None of the values below was calculated or measured; each is a machine-learned estimate of what the named method would yield. Some random noise has been added.

For the Li interstitial at an interface site in the Hf/Si(110) stack (remark: an idealized interface), the segregation energy per dopant atom at the ML-DFT-r2SCAN level of theory is -0.85 eV.
Result for an interface between Rh and Si(111) containing interstitial Nb (remark: an idealized interface), ML-DFT-r2SCAN level, segregation energy per atom (most stable interface position minus a position inside the semiconductor): -2.8 eV.
When the Ba/SiGe(110) heterointerface hosting substitutional C on the Si site (remark: an idealized interface) is treated with ML-DFT-r2SCAN, the interface segregation energy (lowest-energy interface site minus semiconductor bulk site) is -0.7 eV.
With exchange and correlation described by ML-DFT-r2SCAN, the segregation energy (negative when the best interface site is more stable than a site inside the semiconductor) for N on the Si sublattice at the plane of contact between Y$_3$Au$_2$ and Si(001) (remark: an idealized interface) is -4.4 eV.
For reference, the ML-DFT-r2SCAN interfacial segregation energy for a single Cl interstitial placed at the Tl-on-Ge(110) interface (remark: an idealized interface) is -3.5 eV.
The entry for Hf at an interstitial site at the Si(110) face beneath a layer of Yb (fcc) (remark: an idealized interface) records the ML-DFT-r2SCAN dopant segregation energy as about -2.95 eV.
ML-DFT-r2SCAN dopant segregation energy (best interface site relative to the semiconductor interior, negative if the interface is preferred) for an interface between Gd$_5$Si$_3$ and Ge(111) containing the Ta interstitial (remark: an idealized interface): -4.2 eV.
ML-DFT-r2SCAN predicts the segregation energy (final minus initial energy as the dopant leaves the semiconductor interior for the best interface site) for C occupying one Si site at the interface of SiGe(110) with an overlayer of Pt$_3$Si (remark: an idealized interface) to be -0.4 eV.
For a system consisting of the a-Nb$_2$O$_5$/Si(001) interface with substitutional Sb (remark: an idealized interface; a learned potential made the glass), the ML-DFT-r2SCAN segregation energy (energy change on moving the dopant from inside the semiconductor to its most stable interface site) is -0.9 eV.
ML-DFT-r2SCAN interface segregation energy (referenced to the dopant inside the semiconductor, negative if the best interface site attracts it) for the In (body-centred tetragonal)/Si(110) heterointerface hosting the Sb_Si substitutional defect (remark: an idealized interface): about -1.48 eV.
For reference, the ML-DFT-r2SCAN dopant segregation energy for the Mo (bcc)/SiGe(110) interface with a single Nb interstitial (remark: an idealized interface) is -3.3 eV.
The ML-DFT-r2SCAN result for the interface segregation energy (referenced to the dopant inside the semiconductor, negative if the best interface site attracts it) of a substitutional S atom at the boundary between SiGe(001) and a film of YSi (CrB type) (remark: an idealized interface) is -4.3 eV.
